Properties predicted by machine learning for materials that may not exist.

Crystal & Space group & Theory & Result \\
\hline
Be3SnGe2As3P3 & Pm & ML-DD-RSH-CAM with spin-orbit coupling & predicted E_g 1.08 eV \\
CdZnGe2As4 & I-42m & ML-r²SCAN & predicted E_g 0.00 eV \\
Mg4Ta2BiMoO12 & P21/m & ML-r²SCAN & hole effective mass m_h* 7.9 m_e \\
CaSb2InO6 & R3 & ML-r²SCAN & effective mass of electrons 1.78 m_e \\